Neural-network predictions (not calculations).

With ML-r²SCAN+rVV10, we obtain for amorphous S79Zr18B3 oxynitride with 58% N (remark: a learned potential made the glass) a Young's modulus E of 73 GPa.

With ML-r²SCAN+rVV10, we obtain for amorphous Ge25Si17S58 (remark: a learned potential made the glass) a Young's modulus E of 20.3 GPa.

Calculations on a-Hf0.73Lu0.15Al0.12O1.865 with ML-r²SCAN+rVV10 (remark: a learned potential made the glass) yield a Young's modulus E of 146 GPa.

Calculations on amorphous Si46Al43Ti11 oxide with ML-r²SCAN+rVV10 (remark: a learned potential made the glass) yield a Young's modulus E of 91 GPa.

Calculations on a-Te0.59Nb0.23Al0.18O2.025 with ML-r²SCAN+rVV10 (remark: a learned potential made the glass) yield a Young's modulus E of 57 GPa.

With ML-r2SCAN meta-GGA, we obtain for Co0.53Ca0.25B0.22 metallic glass (remark: a learned potential made the glass; the modulus is about 15% above a fully relaxed glass's) a Young's modulus E of 75 GPa.

With ML-r²SCAN+rVV10, we obtain for amorphous Cu30Si26S28Se16 (remark: a learned potential made the glass) a Young's modulus E of 44.5 GPa.

Calculations on amorphous Zn46C33Mg21 oxide with ML-r²SCAN+rVV10 (remark: a learned potential made the glass) yield a Young's modulus E of 82 GPa.

With ML-r²SCAN+rVV10, we obtain for a-Zn0.58Ga0.18In0.12Sn0.12O1.27 (remark: a learned potential made the glass) a Young's modulus E of 104 GPa.

Calculations on a-SiO2-TiO2 (molar ratio 97:3) with ML-r²SCAN+rVV10 (remark: a learned potential made the glass) yield a Young's modulus E of 66 GPa.

With ML-r²SCAN+rVV10, we obtain for amorphous Si95B5 oxynitride with 37% N (remark: a learned potential made the glass) a Young's modulus E of 126 GPa.

With ML-r²SCAN+rVV10, we obtain for amorphous Co55Sr45 oxide (remark: a learned potential made the glass) a Young's modulus E of 60 GPa.

With ML-r²SCAN+rVV10, we obtain for a-Ge0.3Si0.49Te0.21 (remark: a learned potential made the glass) a Young's modulus E of 66 GPa.

Calculations on a-Hf0.51Y0.49O1.755 with ML-r²SCAN+rVV10 (remark: a learned potential made the glass) yield a Young's modulus E of 131 GPa.

With ML-r²SCAN+rVV10, we obtain for a-SnOxNy (O:N = 36:64) (remark: a learned potential made the glass) a Young's modulus E of 100 GPa.

Calculations on Mo0.6Ti0.23Al0.17 metallic glass with ML-r2SCAN meta-GGA (remark: a learned potential made the glass; the modulus is about 15% above a fully relaxed glass's) yield a Young's modulus E of 144 GPa.

Calculations on Fe0.64Nb0.22P0.14 metallic glass with ML-r2SCAN meta-GGA (remark: a learned potential made the glass; the modulus is about 15% above a fully relaxed glass's) yield a Young's modulus E of 149 GPa.

Calculations on a-Sb0.2Te0.42S0.38 with ML-r²SCAN+rVV10 (remark: a learned potential made the glass) yield a Young's modulus E of 19.6 GPa.

With ML-r²SCAN+rVV10, we obtain for amorphous Zr55Y45 oxynitride with 50% N (remark: a learned potential made the glass) a Young's modulus E of 126 GPa.

With ML-r²SCAN+rVV10, we obtain for amorphous Hf94Sc6 oxynitride with 70% N (remark: a learned potential made the glass) a Young's modulus E of 169 GPa.

Calculations on amorphous Zn86W7Ga7 oxide with ML-r²SCAN+rVV10 (remark: a learned potential made the glass) yield a Young's modulus E of 87 GPa.

With ML-r²SCAN+rVV10, we obtain for a-Zr0.47La0.24Al0.16Nb0.13O1.865 (remark: a learned potential made the glass) a Young's modulus E of 113 GPa.

With ML-r²SCAN+rVV10, we obtain for a-Sn0.19Se0.81 (remark: a learned potential made the glass) a Young's modulus E of 15.5 GPa.

Calculations on a-Al0.56Ge0.11Si0.21As0.12 with ML-r²SCAN+rVV10 (remark: a learned potential made the glass) yield a Young's modulus E of 84 GPa.

With ML-r²SCAN+rVV10, we obtain for a-Hf–Te–Se (30 at.% Hf, 50 at.% Te and 20 at.% Se) (remark: a learned potential made the glass) a Young's modulus E of 33.3 GPa.

With ML-r2SCAN meta-GGA, we obtain for W0.76B0.19C0.05 metallic glass (remark: a learned potential made the glass; the modulus is about 15% above a fully relaxed glass's) a Young's modulus E of 260 GPa.

With ML-r²SCAN+rVV10, we obtain for amorphous Ge33As16Se34Te17 (remark: a learned potential made the glass) a Young's modulus E of 23.3 GPa.

With ML-r²SCAN+rVV10, we obtain for a-W–Al–Te (40 at.% W, 20 at.% Al and 40 at.% Te) (remark: a learned potential made the glass) a Young's modulus E of 58 GPa.

With ML-r²SCAN+rVV10, we obtain for a-Si–B (12 at.% Si and 88 at.% B, mass density 1.967 g cm⁻³) (remark: a learned potential made the glass) a Young's modulus E of 183 GPa.

With ML-r²SCAN+rVV10, we obtain for a-SiLaAlOxNy (Si:La:Al = 60:26:14, O:N = 70:30) (remark: a learned potential made the glass) a Young's modulus E of 106 GPa.

With ML-r²SCAN+rVV10, we obtain for a-Ta0.52Si0.27N0.21 (mass density 2.934 g cm⁻³) (remark: a learned potential made the glass) a Young's modulus E of 281 GPa.

With ML-r²SCAN+rVV10, we obtain for a-As0.14Te0.16Se0.7 (remark: a learned potential made the glass) a Young's modulus E of 14.2 GPa.